Approximate values: calculated results with some random noise added.

The predicted binding energy (positive if they attract) (between neutral defects) for a Cl–N defect pair (Cl$_{S}$–N$_{S}$) in 2H-WS$_2$ (#194), using approximate HSE06, is about 1.28 eV.
Turning to the InAs/GaSb(001) heterojunction with an interfacial Ge_Ga defect (1.33·10¹⁴ at./cm²), the approximate HSE06 segregation energy (from the interior of GaSb) amounts to about 0.02 eV.
Checked the approximate HSE06 binding energy (positive if they attract) (Fermi level at the valence band's top) for a Si–vacancy defect pair (Si$_{Ga}$–V$_{N}$) in wurtzite GaN (#186) (remark: Si_Ga–v_N(+4) may not be converged) and got -1.68 eV.
The approximate HSE06 + SOC prediction for the electron barrier from the first layer into the second of the Hg$_x$Mg$_{1-x}$S (x = 0.6875)/Zn$_{0.8125}$Mg$_{0.1875}$S$_{0.4375}$Te$_{0.5625}$ interface, strained to MgS$_{0.875}$Te$_{0.125}$ (001) is about 1.47 eV.
In this work, the electron barrier from the lower sheet into the upper for a PtSeTe/PtSe$_2$ van der Waals heterostructure at the approximate r2SCAN+rVV10 with HSE06 band edges level is about 0.3 eV.
Using approximate r²SCAN, we find that the migration barrier (in all three dimensions) for Zn migration by the interstitial mechanism in MgO (Fm-3m, rock-salt, charge 0) is 0.6 eV.
Approximate r2SCAN+rVV10 with HSE06 band edges | trigonal La$_2$O$_3$(0001) covered by orthorhombic LaRh(010) (remark: this method failed a lab check: a barrier's change between two metals on one substrate) | electron barrier | about 1.0 eV
For monolayer Sb2Te3 on Ti3C2Cl2, the unrelaxed work of separation at the approximate r2SCAN+rVV10 level of theory is 0.06 J/m².
For migration of the Sb interstitial in cuprite Cu$_2$O (#224, +1 charge state) (remark: The lowest form's or the saddle's largest moves, in the smaller cell and then in HSE06, add up to over 0.8 Å, so HSE06's value is less sure; In HSE06, in the smaller cell, the end of a hop relaxed to below the form that HSE06's barrier counts from, so that barrier may be too low by about 0.2 eV), the migration barrier (in all three dimensions) expected from approximate HSE06 is 0.11 eV.
Q: What is the approximate r²SCAN segregation energy (from the interior of Si0.75Ge0.25) for gallium substituted for germanium or silicon at the interface of Si$_{0.75}$Ge$_{0.25}$ grown on Si(001) (1.69·10¹⁴ at./cm²) (remark: the alloy is an ordered stand-in)? A: 0.07 eV.
Next is migration of the Ge interstitial in wurtzite GaN (#186, +2 charge state), where approximate r²SCAN puts the upper bound on the migration barrier (in all three dimensions) at about 1.11 eV.
The value we adopt for the approximate r²SCAN top of the highest hop in which the guest moves of migration of the Ge$_{Al}$–V$_{Al}$ pair in zinc-blende AlAs (#216, -2 charge state) is 2.3 eV.
Here the energy relative to the main interface site (in place of Si, in the third atomic layer of Si) for aluminum substituted for germanium or silicon at the interface of Si$_{0.75}$Ge$_{0.25}$ grown on Si(001) (1.69·10¹⁴ at./cm²) (remark: the alloy is an ordered stand-in) is given by approximate r²SCAN as 0.1 eV.
For a vacancy–vacancy defect pair (V$_{Sr}$–V$_{Sr}$) in tetragonal SrTiO$_3$ (remark: sensitive to the host's soft mode; the perfect host can distort, which the reference lacks; v_Sr–v_Sr(-4) may not be converged), approximate HSE06 gives the binding energy (positive if they attract) (Fermi level at the conduction band's bottom) as -0.2 eV.
Modelling migration of the S$_{O}$–V$_{O}$ pair in rutile SnO$_2$ (#136, +2 charge state) with approximate r²SCAN, one finds that the migration barrier (along [0 0 1]) is 2.24 eV.
Approximate HSE06 puts the binding energy (positive if they attract) (F_O(+1) + v_Hf(0) → F_O–v_Hf(+1)) for F on O's site next to a vacancy of Hf in HfZrO4 (Pc, an ordered alloy) (remark: F_O–v_Hf(+1) can rearrange into a lower defect; the host may rearrange around F_O–v_Hf(+1); F_O–v_Hf can rearrange into a lower defect; v_Hf(0) can rearrange into a lower defect; the host may rearrange around v_Hf(0); v_Hf can rearrange into a lower defect) at about 0.64 eV.
